# Machine-learning estimates for known or invented materials (not simulated directly)

ZrMgBa₂Se₅ (space group Cmc2₁, orthorhombic) by ML-r²SCAN+rVV10 → cohesive energy 4.79 eV per atom
Nb3FeS (space group Cmcm) by ML-r2SCAN → cohesive energy 5.86 eV per atom